Estimated by a model fitted to DFT

## tetragonal Mn$_{2}$Au (110)/orthorhombic RuB$_{2}$ (110) stack
ML-r2SCAN+rVV10 results
work of separation: 3.18 J/m2

## cubic V$_{3}$Si (110)/rhombohedral Pd$_{20}$Te$_{7}$ (11$\bar{2}$0) stack
ML-r2SCAN+rVV10 results
work of separation: 4.17 J/m2

## CsCl-type PrMg (110)/cubic SrF$_{2}$ (110) stack
ML-r2SCAN+rVV10 results
remark: this method failed a lab check: work of separation
work of separation: 0.84 J/m2

## CuPd(110) on TaN-ended Ta2N(−12−11) (ε-Fe2N structure)
ML-r2SCAN+rVV10 results
remark: this method has passed no lab check, and failed one on pairs that react
work of separation: 3.91 J/m2

## Mg(0001) on Ca-ended CaTiO3(010) (orthorhombic perovskite structure)
ML-r2SCAN+rVV10 results
remark: this method failed a lab check: a work of adhesion's change between two substrates
work of separation: 0.74 J/m2

## tetragonal TiAlN$_{2}$ (110) [rock salt (100)]/NaCl-type ThP (100) stack
ML-r2SCAN+rVV10 results
work of separation: 1.18 J/m2

## monoclinic Pt$_{3}$Si (10$\bar{1}$)/orthorhombic Sb$_{2}$S$_{3}$ (101) stack
ML-r2SCAN+rVV10 results
remark: this method failed a lab check: work of separation
work of separation: 1.12 J/m2

## TiAl-terminated antiperovskite-type Ti$_{3}$AlC (001)–Ba (110) interface
ML-r2SCAN+rVV10 results
remark: this method has passed no lab check, and failed one on pairs that react
work of separation: 1.39 J/m2

## hexagonal Co (10$\bar{1}$0)/cubic GaSb (110) stack
ML-r2SCAN+rVV10 results
remark: this method failed a lab check: work of separation
work of separation: 2.06 J/m2

## P-6m2 WC(10-10) on I4/mcm Zr2Ni(110)
ML-r2SCAN+rVV10 results
work of separation: 4.76 J/m2

## hexagonal NiSb (10$\bar{1}$1)/orthorhombic LaRh (010) stack
ML-r2SCAN+rVV10 results
work of separation: 2.09 J/m2

## hexagonal YCu$_{5}$ (0001)/cubic ZrRh$_{3}$ (111) stack
ML-r2SCAN+rVV10 results
work of separation: 4.3 J/m2

## Fd-3m HfW2(111) on P42/mnm TiO2(101)
ML-r2SCAN+rVV10 results
remark: this method failed a lab check: work of separation
work of separation: 3.51 J/m2

## hexagonal AuSn (10$\bar{1}$0)/cementite-type Cr$_{3}$C (010) stack
ML-r2SCAN+rVV10 results
work of separation: 3.41 J/m2

## cubic FeNi$_{3}$ (100)/tetragonal TiAl (110) stack
ML-r2SCAN+rVV10 results
work of separation: 4.86 J/m2

## body-centered cubic Ta (111)/hexagonal TiB$_{2}$ (10$\bar{1}$2) stack
ML-r2SCAN+rVV10 results
work of separation: 5.27 J/m2